Machine-learning estimates (not simulated directly):

Task: estimate the ML-DFT (r2SCAN) result for Mg3Si on an a-HfO2 substrate (remark: a learned potential made the glass; this method failed a lab check).
Answer: effective work function 3.24 eV

Q: What does ML-DFT (PBEsol) give for PtOs2Tm2 (C2/c)?
A: The compression modulus is 170 GPa.

Q: What does ML-r²SCAN+rVV10 on a learned potential's paths give for Zn migration by the vacancy mechanism in Zn3CdTe4 (P-43m) (charge: 2, path: the easiest)?
A: The migration barrier is 1.25 eV.

Task: estimate the ML-hybrid DFT (HSE06) result for a Li_i center in LN (LiNbO3) (R3c) (remark: further charges may be stable).
Answer: (+/0) charge transition level above the VBM 4.47 eV

Q: What does ML-DFT (r2SCAN) give for CoNb5 (Cmmm)?
A: The compression modulus is 175 GPa.

Task: estimate the ML-r²SCAN+rVV10 result for MoGa2AsSe7 (R3).
Answer: electron band mass 1.22 m_e

Task: estimate the ML-r²SCAN+U+rVV10 result for VBiO3(010) (P-1).
Answer: VBM depth below vacuum 4.09 eV

Q: What does ML-RPBE give for IrPdTh(101) (Pnma)?
A: The RPBE-calculated carbon adsorption energy ΔE_C* is 2.52 eV.

Q: What does ML-hybrid DFT (HSE06) give for Ag3K2CsP2(10-10) (R-3m) (from the bulk band edges)?
A: The VBM depth below vacuum is 2.82 eV.

Q: What does ML-r²SCAN+rVV10 give for melt-quenched amorphous 81ZnO-19B2O3 (mol%) (remark: a learned potential made the glass)?
A: The Young's modulus of elasticity is 78 GPa.

Q: What does ML-DFT (r2SCAN) give for Al2BeCuHf2 (C2/m)?
A: The predicted band gap is 0.00 eV.

Q: What does ML-DFT (r2SCAN) give for dilute-limit Al incorporation in iridium (Ir) (P4132)?
A: The enthalpy of dissolution of the solute from its elemental form is -1.64 eV.